Q: What does ML-r²SCAN+rVV10 give for LiVO2(OH)2 [P1, #1] (remark: without LO-TO splitting)?
A: The highest zone-center phonon frequency is 3435 cm⁻¹.

Q: What does ML-r2SCAN give for Na8Zn3CdPb4 [Fmmm, #69] (remark: without LO-TO splitting)?
A: The highest zone-center phonon frequency is 223 cm⁻¹.

Q: What does ML-r2SCAN give for NiGe6P9Pd2 [Imm2, #44] (remark: without LO-TO splitting)?
A: The highest zone-center phonon frequency is 427 cm⁻¹.

Task: estimate the ML-r2SCAN result for PtZrO4 [P-421m, #113] (remark: without LO-TO splitting).
Answer: highest zone-center phonon frequency 767 cm⁻¹

Q: What does ML-HSEsol give for MgZnSiS4 [I-4, #82] (remark: without LO-TO splitting)?
A: The highest zone-center phonon frequency is 520 cm⁻¹.

Q: What does ML-r2SCAN give for Mg2Sn2AsP3 [C2, #5] (remark: without LO-TO splitting)?
A: The highest zone-center phonon frequency is 355 cm⁻¹.

Task: estimate the ML-r²SCANh result for BaSc4CdTe8 [P63cm, #185] (remark: without LO-TO splitting).
Answer: highest zone-center phonon frequency 265 cm⁻¹

Q: What does ML-r²SCAN+rVV10 give for KLi3Pu2Sc6Tl6S18 [C2/m, #12] (remark: without LO-TO splitting)?
A: The highest zone-center phonon frequency is 366 cm⁻¹.

Q: What does ML-HSEsol give for Sc2Be3NiTe7 [P63/mmc, #194] (remark: without LO-TO splitting)?
A: The highest zone-center phonon frequency is 533 cm⁻¹.

Task: estimate the ML-r²SCAN+rVV10 result for Ra3Zr2S7 [P42/mnm, #136] (remark: without LO-TO splitting).
Answer: highest zone-center phonon frequency 414 cm⁻¹

Task: estimate the ML-r²SCAN+U result for FeGaO3 (gallium ferrite) [Pna21, #33] (remark: without LO-TO splitting).
Answer: highest zone-center phonon frequency 752 cm⁻¹

Q: What does ML-r²SCAN+rVV10 give for CsGa3Se5 [P21/c, #14] (remark: without LO-TO splitting)?
A: The highest zone-center phonon frequency is 308 cm⁻¹.

Task: estimate the ML-r²SCAN+U result for LiSrAlF6 (lithium strontium aluminum fluoride) [P21/c, #14] (remark: without LO-TO splitting).
Answer: highest zone-center phonon frequency 696 cm⁻¹

Q: What does ML-r²SCANh give for NaErTa3O10 [P-1, #2] (remark: without LO-TO splitting)?
A: The highest zone-center phonon frequency is 934 cm⁻¹.

Q: What does ML-HSE06+D3 give for Zn2TeS [R3m, #160] (remark: without LO-TO splitting)?
A: The highest zone-center phonon frequency is 297 cm⁻¹.

Q: What does ML-r2SCAN give for Cr2Co21B6 [Fm-3m, #225] (remark: without LO-TO splitting)?
A: The highest zone-center phonon frequency is 580 cm⁻¹.

Q: What does ML-PBEsol+U give for MgCuO2 [I-4m2, #119] (remark: without LO-TO splitting)?
A: The highest zone-center phonon frequency is 563 cm⁻¹.

Q: What does ML-r2SCAN give for Rb2CaZnF6 [Fm-3m, #225] (remark: without LO-TO splitting)?
A: The highest zone-center phonon frequency is 483 cm⁻¹.

Task: estimate the ML-r2SCAN result for Rh2TiTe6 [P-31m, #162] (remark: without LO-TO splitting).
Answer: highest zone-center phonon frequency 241 cm⁻¹

Q: What does ML-r2SCAN give for VPd5Se [P4/mmm, #123] (remark: without LO-TO splitting)?
A: The highest zone-center phonon frequency is 233 cm⁻¹.

Task: estimate the ML-r2SCAN result for Tb3Ni3Sb2P4 [P4/mmm, #123] (remark: without LO-TO splitting).
Answer: highest zone-center phonon frequency 369 cm⁻¹

Task: estimate the ML-PBEsol+U result for SrCuO2 [P4/mmm, #123] (remark: without LO-TO splitting).
Answer: highest zone-center phonon frequency 510 cm⁻¹

Q: What does ML-r2SCAN give for CaCu4N2 [P42/mnm] (remark: without LO-TO splitting)?
A: The highest zone-center phonon frequency is 620 cm⁻¹.

Task: estimate the ML-r²SCAN+rVV10 result for BSb [R-3m] (remark: without LO-TO splitting).
Answer: highest zone-center phonon frequency 720 cm⁻¹